Values estimated by a neural network for real and hypothetical materials (not first-principles results)

Crystal & Space group & Method & Remark & Result \\
\hline
Y18V2Si15Ni6Ag9 & Cmcm & ML-DFT (r2SCAN) & - & plasma frequency 1.62 eV \\
amorphous (ZnO)0.47(SiO2)0.35(WO3)0.18 & - & ML-r2SCAN with HSE06's shift & a learned potential made the glass; this method failed a lab check & predicted Tauc gap 4.45 eV \\
Fr3AcNd2Se6 & P4mm & ML-r2SCAN+rVV10 & - & electron effective mass 0.48 mₑ \\
Pt(001) on WC-ended W2C(110) (ζ-Fe2N structure) & - & ML-r2SCAN+rVV10 & this method failed a lab check & interfacial work of separation 4.87 J/m2 \\
TaNbFe2Sb2 & Pm & ML-DFT (r2SCAN) & - & electron effective mass 0.41 mₑ \\
lithiophosphate-structured Li3PO4(010)–Zn(0001) interface & - & ML-r2SCAN+rVV10 with HSE06 band edges & - & electron Schottky barrier 4.28 eV \\
CeSc6Zn5Cu & R-3m & ML-r2SCAN+rVV10 & - & ΔEf -0.30 eV atom⁻¹ \\
amorphous Ge11Si19Te41Se29 (at.%) & - & ML-r2SCAN+rVV10 & a learned potential made the glass & ρ 4.35 g/cm³ \\
β-Al0.75In0.5Ga0.75O3/β-AlGaO3 (substrate: β-Al0.75In0.25GaO3(001)) & - & an ML model of a dielectric-dependent hybrid with spin–orbit coupling & this method failed a lab check & barrier height for electrons going from β-Al0.75In0.5Ga0.75O3 to β-AlGaO3 0.84 eV \\
amorphous Sn16Ge36Te21S27 (at.%) & - & ML-r2SCAN+rVV10 & a learned potential made the glass & ρ 4.92 g/cm³ \\
HgNiSn & Pnma & ML-r2SCAN, quasi-harmonic to first order & - & r2SCAN-calculated average linear thermal expansivity at T = 300 K 18.7 10⁻⁶/K \\
cubic TiW(111) [bcc (111)]/orthorhombic Na2PtO2(001) & - & ML-r2SCAN+rVV10 & this method failed a lab check & interfacial work of separation 2.52 J/m2 \\